Values estimated by a neural network for known or invented materials (not first-principles results):

We ran ML-r2SCAN+rVV10 on LaCuO₂(011̄2) (R3̄m) grown on Sr₂ZnN₂(001) (I4/mmm) and found that its potential step due to the interface dipole is 1.39 eV.
We ran ML-r2SCAN+rVV10 on Pm-3m YMg(110) on Fm-3m GeTe(100) and found that its potential step due to the interface dipole is -0.54 eV.
We ran ML-r2SCAN+rVV10 on La₃TaO₇(100) (Cmcm) grown on ZrMo₂O₈(001) (C2/c), coincidence cell 2 and found that its potential step due to the interface dipole is -2.56 eV.
When BN(0001) (P6₃/mmc) grown on 4H SiC(112̄0) is calculated with ML-r2SCAN+rVV10, the potential step due to the interface dipole is -0.47 eV.
We ran ML-r2SCAN+rVV10 on CsF(100) (Fm3̄m) grown on Cu₃VS₄(110) (P4̄3m) and found that its potential step due to the interface dipole is -1.60 eV.
We ran ML-r2SCAN+rVV10 on HoMg(100) (Pm3̄m) grown on BaO(100) (Fm3̄m), coincidence cell 2 and found that its potential step due to the interface dipole is 2.44 eV.
When GeO₂(100) (P4₂/mnm) grown on AlGaAs₂(100) (P4̄m2) [zincblende (110)] is calculated with ML-r2SCAN+rVV10, the potential step due to the interface dipole is 0.84 eV.
We ran ML-r2SCAN+rVV10 on Pnma Sb2S3(100) on C2/c ZrMo2O8(001) and found that its potential step due to the interface dipole is -0.46 eV.
We ran ML-r2SCAN+rVV10 on Fm-3m Pt(111) on P-62m NaO(10-10) and found that its potential step due to the interface dipole is 3.10 eV.
We ran ML-r2SCAN+rVV10 on SnO(001) (P4/nmm) grown on MoO₃(100) (Pnma) and found that its potential step due to the interface dipole is -2.46 eV.
We ran ML-r2SCAN+rVV10 on Fd-3m TiW(100) [bcc (100)] on Fd-3m Ge(111), fit 3 and found that its potential step due to the interface dipole is -0.91 eV.
When AlGa₃N₄(010) (Cm) [wurtzite (11-20)] grown on CaSnF₆(112̄0) (R3̄), coincidence cell 2 is calculated with ML-r2SCAN+rVV10, the potential step due to the interface dipole is -0.50 eV.
We ran ML-r2SCAN+rVV10 on Im-3m Nb(100) on F-43m ZnTe(110) and found that its potential step due to the interface dipole is -0.48 eV.
When Pm-3m RuAl(111) on P42/mnm SnO2(101) is calculated with ML-r2SCAN+rVV10, the potential step due to the interface dipole is -1.38 eV.
When SnO₂(100) (P4₂/mnm) grown on MgAl₂O₄(100) (Fd3̄m) is calculated with ML-r2SCAN+rVV10, the potential step due to the interface dipole is -0.35 eV.
When Na(110) (Im3̄m) grown on SiO₂(101̄0) (P3₂21) is calculated with ML-r2SCAN+rVV10, the potential step due to the interface dipole is -2.67 eV.
When La₂O₂Se(011̄1) (P3̄m1) grown on RbLuO₂(101̄4) (R3̄m), coincidence cell 2 is calculated with ML-r2SCAN+rVV10, the potential step due to the interface dipole is 1.47 eV.
When Pm-3m ScRh3(110) on P42/mnm TiO2(100) is calculated with ML-r2SCAN+rVV10, the potential step due to the interface dipole is -1.45 eV.
We ran ML-r2SCAN+rVV10 on Ca₂SiO₄(100) (Pnma) grown on HfS₂(0001) (P3̄m1) and found that its potential step due to the interface dipole is -0.69 eV.
When Sb₂S₃(100) (Pnma) grown on GeO₂(101̄1) (P3₁21) is calculated with ML-r2SCAN+rVV10, the potential step due to the interface dipole is -1.35 eV.
When Fm-3m Rb2Se(111) on R3m MoS2(0001) is calculated with ML-r2SCAN+rVV10, the potential step due to the interface dipole is -1.63 eV.
We ran ML-r2SCAN+rVV10 on AlInAs₂(001) (P4̄m2) [zincblende (100)] grown on NaTmS₂(101̄4) (R3̄m) and found that its potential step due to the interface dipole is 0.87 eV.
When Gd₂O₃(110) (Ia3̄) grown on AgYTe₂(100) (P4̄2₁m), coincidence cell 2 is calculated with ML-r2SCAN+rVV10, the potential step due to the interface dipole is -2.52 eV.
We ran ML-r2SCAN+rVV10 on I-4 Ni3P(110) on I41/amd HfSiO4(101) and found that its potential step due to the interface dipole is 1.08 eV.